Within ML-r2SCAN+rVV10, Fm-3m Pt(110) on P4/mmm TaRu(101) (remark: this method failed a lab check) is found to have a work of separation (WoS) of 5.3 J/m^2. P-4m2 Ga2AsP(100) [zincblende (110)] on R3m BaTiO3(11-20), fit 2 was studied in ML-r2SCAN+rVV10 (remark: this method failed a lab check), where its work of separation (WoS) equals 1.2 J/m^2. Fm-3m Mg2Si(111) on Fd-3m ZnGa2O4(111), fit 3 was studied in ML-r2SCAN+rVV10 (remark: this method failed a lab check), where its work of separation (WoS) equals 2.7 J/m^2. tetragonal ZrO2(001)/TiSi2(001) (Fddd) was studied in ML-r2SCAN+rVV10 (remark: this method failed a lab check), where its work of separation (WoS) equals 1.9 J/m^2. TbAs(100)/IrO2(110) was studied in ML-r2SCAN+rVV10 (remark: this method failed a lab check), where its work of separation (WoS) equals 2.2 J/m^2. Within ML-r2SCAN+rVV10, Sr2PdO3(001)/Sr3GeO(100) (remark: this method failed a lab check) is found to have a work of separation (WoS) of 0.9 J/m^2. ZrCl2(0001)/AuSn(10-11) was studied in ML-r2SCAN+rVV10 (remark: this method failed a lab check), where its work of separation (WoS) equals 0.3 J/m^2. Within ML-r2SCAN+rVV10, NiB(111)/SrTiO3(110) (remark: this method failed a lab check) is found to have a work of separation (WoS) of 1.2 J/m^2. Within ML-r2SCAN+rVV10, Tb2O2Te(101)/CuInS2(110) (remark: this method failed a lab check) is found to have a work of separation (WoS) of 0.9 J/m^2. Li2CN2(101)/Rb2TeCl6(100) was studied in ML-r2SCAN+rVV10 (remark: this method failed a lab check), where its work of separation (WoS) equals 0.2 J/m^2. Within ML-r2SCAN+rVV10, BaSrTi2O6(100) [perovskite (110)]/FeNi3(100) (remark: this method failed a lab check) is found to have a work of separation (WoS) of 2.0 J/m^2. Within ML-r2SCAN+rVV10, P21/c Pt5Se4(001) on Fm-3m Na2Te(111) (remark: this method failed a lab check) is found to have a work of separation (WoS) of 0.6 J/m^2. FeSe2(101)/Si(100) was studied in ML-r2SCAN+rVV10 (remark: this method failed a lab check), where its work of separation (WoS) equals 1.5 J/m^2. Within ML-r2SCAN+rVV10, Fm-3m PbTe(100) on P63mc AlN(11-20) (remark: this method failed a lab check) is found to have a work of separation (WoS) of 0.7 J/m^2. Im-3m Li(111) on Pm-3m KNiF3(100) was studied in ML-r2SCAN+rVV10 (remark: this method failed a lab check), where its work of separation (WoS) equals 2.4 J/m^2. LiI(100)/AlN(10-10) was studied in ML-r2SCAN+rVV10 (remark: this method failed a lab check), where its work of separation (WoS) equals 0.9 J/m^2.